# Output of a DFT surrogate for materials that may not exist (not simulated directly)

* Mn₃Cu₈Te₃O₂₂ (P4₂nm): ML-r2SCAN+U shifted to the HSE06 gap efficiency of an ideal solar cell 0.5 μm thick by direct absorption 22.1 %
* MnTi2O6 (P42/mnm): ML-r2SCAN+U shifted to the HSE06 gap efficiency of an ideal solar cell 0.5 μm thick by direct absorption 5.3 %
* C₉H₁₀ClNbO (P-1): ML-r2SCAN+rVV10 shifted to the HSE06 gap efficiency of an ideal solar cell 0.5 μm thick by direct absorption 1.4 %
* strontium selenate (SrSeO₄) (Cm): ML-r2SCAN shifted to the HSE06 gap efficiency of an ideal solar cell 0.5 μm thick by direct absorption 0.0 %
* AgZn₂AlTe₄ (P-42m): ML-r2SCAN+rVV10 shifted to the HSE06 gap efficiency of an ideal solar cell 0.5 μm thick by direct absorption 19.8 %
* C38H32As2 (C2): ML-r2SCAN+rVV10 shifted to the HSE06 gap efficiency of an ideal solar cell 0.5 μm thick by direct absorption 0.0 %
* MgCrTi(VO₄)₃ (R3c): ML-r2SCAN+U shifted to the HSE06 gap efficiency of an ideal solar cell 0.5 μm thick by direct absorption 1.2 %
* Cs₆H₁₈Ir₃Rh (P6₃/mmc): ML-r2SCAN shifted to the HSE06 gap + SOC efficiency of an ideal solar cell 0.5 μm thick by direct absorption 1.4 %
* Sr₃Zn₃Te₂O₁₂ (I2₁3): ML-r2SCAN shifted to the HSE06 gap efficiency of an ideal solar cell 0.5 μm thick by direct absorption 0.0 %
* BaRuAlO4 (P4/nbm): ML-r2SCAN+rVV10 shifted to the HSE06 gap efficiency of an ideal solar cell 0.5 μm thick by direct absorption 19.3 %
* Co3Sb4O6F6 (I-43m): ML-r2SCAN shifted to the HSE06 gap efficiency of an ideal solar cell 0.5 μm thick by direct absorption 0.0 %
* ordered Hg₀.₅Mg₀.₅O (Pna2₁): ML-r2SCAN shifted to the HSE06 gap efficiency of an ideal solar cell 0.5 μm thick by direct absorption 8.6 %
* potassium perchlorate (KClO₄) (F-43m): ML-r2SCAN shifted to the HSE06 gap efficiency of an ideal solar cell 0.5 μm thick by direct absorption 0.0 %
* C₈H₈N₆S₃ (P-1): ML-r2SCAN+rVV10 shifted to the HSE06 gap efficiency of an ideal solar cell 0.5 μm thick by direct absorption 1.3 %
* SrFe2S3 (Pm): ML-r2SCAN+rVV10 shifted to the HSE06 gap efficiency of an ideal solar cell 0.5 μm thick by direct absorption 20.2 %
* ordered Rb₀.₄Na₀.₆I (C2/m): ML-r2SCAN+rVV10 shifted to the HSE06 gap efficiency of an ideal solar cell 0.5 μm thick by direct absorption 0.0 %